Predictions of a model fitted to DFT

When Lu(OH)3 (lutetium trihydroxide) (space group R-3) is calculated with ML-r2SCAN, the hole mass parallel to the c-axis is 2.54 m0. When AuBi14N7S14 (space group R-3) is calculated with ML-r2SCAN, the Young's modulus is 40.6 GPa. When C12H12CuTi2O7S (space group P-1) is calculated with ML-r2SCAN+rVV10, the CB1–CB2 separation within the CBM spin channel is 0.20 eV. We ran ML-r2SCAN on Li9Cu3O4 (space group Fm-3m) and found that its vibrational contribution to the free energy at 1000 K is -214 meV per atom. When VRuIrGa (space group F-43m) is calculated with ML-r2SCAN, the vibrational contribution to the free energy at 1000 K is -370 meV per atom. When Cu2SiF8 (space group C2/m) is calculated with ML-r2SCAN shifted to the HSE06 gap, the estimated offset of the absorption onset above the band gap is 0.058 eV. When CsNaHgH4 (space group P21/m) is calculated with ML-r2SCAN+rVV10 shifted to the HSE06 gap, the ideal solar cell efficiency for a 0.5 μm thick absorber with direct absorption only is 0.1 %. We ran ML-HSE06+SOC on the Al0.1875Ga0.8125As0.1875P0.8125–In0.6875Ga0.3125As0.125P0.875 heterointerface, pseudomorphic on GaAs0.625Sb0.375(110) and found that its estimated band gap of the first layer is 1.14 eV. We ran ML-HSE06+SOC on the InxAl1−xAs (x = 0.125)–GaSb heterointerface, pseudomorphic on GaAs0.375Sb0.625(110) and found that its estimated band gap of the first layer is 1.63 eV. When BaNiRhAs2 (space group P4/nmm) is calculated with ML-r2SCAN, the width of the energy range where the principal components of Re ε differ in sign is 0.000 eV. We ran ML-r2SCAN on Sb(SO4)2I (space group P-3m1) and found that its effective hole mass parallel to the ab plane is 5.6 m0. When B2 ErAu is calculated with ML-r2SCAN, the ε′(633 nm) is -5.6. We ran ML-r2SCAN+rVV10 on Al6H8ClNO3 (space group P21/c) and found that its electron DOS effective mass is 1.13 m0. When Ag2NiSnF8 (space group P2/m) is calculated with ML-r2SCAN+U, the pressure derivative of the band gap is -48 meV/GPa. We ran ML-r2SCAN+U shifted to the HSE06 gap on FeLu2O4 (space group I-43m) and found that its Abbe's number is 27.4. We ran ML-r2SCAN on W42Tc6Si11 (space group Pm) and found that its reflectivity at 633 nm is 56.9 %. We ran ML-r2SCAN on Sc4PtCu3 (space group I4/mcm) and found that its minimum plasma frequency is 2.89 eV. When a cubic TiPtGe(110)/tetragonal TlInTe2(110) stack is calculated with ML-r2SCAN+rVV10 with HSE06 band edges, the CBO (film − the substrate) is 1.04 eV. When Hf7TiAlO7 (space group Pmmm) is calculated with ML-r2SCAN, the imaginary part of the interband dielectric function at 1.25 eV is 21.0. We ran ML-r2SCAN on Mg14ZnCoO16 (space group Pmmm) and found that its Weiss temperature θ_W is -230 K. When CuZn(110) on KBr(110) (rock salt structure) is calculated with ML-r2SCAN+rVV10 (remark: this method failed a lab check), the work of adhesion W_ad (at most 2γ_metal) is 0.362 J/m2. We ran ML-r2SCAN+rVV10 on PbZr3O8 (space group I4/mmm) and found that its cohesive energy E_c is 6.75 eV/atom. When a Pr substitutional on Ba in Ba3SbN (space group P63/mmc) (under the most favorable growth conditions for the defect) is calculated with ML-r2SCAN+rVV10 with HSE06 band edges (remark: further charges may be stable), the formation energy in the -1 charge state with the Fermi level at the valence band maximum is 2.52 eV. We ran ML-r2SCAN+rVV10 on Sr2MgPBr3 (space group P4/mmm) and found that its estimated min. direct gap (incl. SOC) is 1.87 eV. We ran ML-r2SCAN on Ta2Nb2Ag (space group Fmmm) (remark: probably metallic, and in good metals electrons carry most of the heat) and found that its minimum phonon thermal conductivity is 0.670 W m⁻¹ K⁻¹. When HoIrGe (space group Pnma) is calculated with ML-r2SCAN, the imaginary part of the interband dielectric function at 0.5 eV is 30.3. When YZr2NbO (space group P4/mmm) is calculated with ML-r2SCAN, the λ at the reflectance dip is 481 nm. We ran ML-r2SCAN+rVV10 on LaErZn16S18 (space group P21) (remark: 4f levels left out) and found that its estimated logarithmic volume derivative of the minimum direct bandgap is -2.66 eV. When Li8YbAl6Ge6P6 (space group P6/mmm) is calculated with ML-r2SCAN, the C44 is 36.6 GPa. When Cr2SiTeO8 (space group Cmmm) is calculated with ML-r2SCAN+U, the c_v at 298 K is 0.512 kJ/(kg K). We ran ML-r2SCAN+U on SrZn2V2O8(100) (space group I41cd) (from the bulk band edges) and found that its conduction band minimum below the vacuum level is 3.85 eV. We ran ML-r2SCAN on YRu2RhB (space group P4/mmm) and found that its imaginary part of the interband dielectric function at 1.5 eV is 14.9.